Estimates, from a fitted model

Columns: ML-estimated elastic constant C12 [gigapascals]; ML-estimated Debye characteristic temperature [K]; ML-estimated atomic volume Ω [Å³]; ML-estimated highest optical phonon frequency [THz]; ML-estimated melting point [kelvin]
HoP2: 46 358 19.5 12.3 1800
TbAgCs2Br6: 15 136 35 5.75 960
F2: 3.6 157 15.2 33.2 78
CuRh3: 180 431 13.3 7.31 1700
cubic Zn1.88Cd0.12Si (Fm-3m): 50 369 17.5 9.20 940
Sr4BrF7: 38 334 17.0 10.9 1500
AsH5: 3.1 209 12.8 74.7 160
YbCu10.11Ga1.89: 90 307 13.2 8.40 1200
HgBa2F6: 45 220 17.6 12.5 1200
cubic Cu0.95W0.05 (Im-3m): 120 335 12.0 8.17 1300
Te4VY: 21 178 29 8.06 1300
In2RbAs2F13: 12 189 16.2 20.7 610
cubic Hf0.03Ti0.97N0.98 (Fm-3m): 130 815 9.7 17.8 3100
SmCo9In2: 100 302 14.1 8.59 1400
Zn2Ge (Fm-3m): 49 313 17.9 5.33 790
tetragonal MgBrF (P4/nmm): 32 312 18.6 13.8 1100
Li6SrS3Br20: 11 153 28 11.4 580
hexagonal Co0.1Re0.9 (P63/mmc): 260 405 14.3 5.90 2900
Nb4.29Ni8.71: 210 403 13.1 7.45 1700
Zr0.9Mo0.1: 75 218 22 6.32 1700
Ta0.64Tm0.36: 75 190 22 5.94 2200
Fe0.9667Ga0.2666Al0.0667: 130 373 12.5 9.49 1500
Ta0.4Zr0.6: 100 164 21 6.30 2000
CsH0.06Cl0.94: 10 158 36 6.61 840
Ag2La2RbCs4Br13: 13 126 38 5.71 880
Pd2.89Pt1.11: 200 268 14.8 6.63 1800
Sm0.99La0.01CoAsO: 76 338 16.3 13.9 1800
Cd2O: 64 205 17.2 10.3 1000
Nb4In3: 100 315 19.5 8.37 1700
GaDyLi3Sb2P: 28 287 21 11.5 1300
cubic Al0.4In0.6As (F-43m): 48 284 25 10.9 1300
Zn0.982Fe0.018O2H2: 47 348 10.5 101 840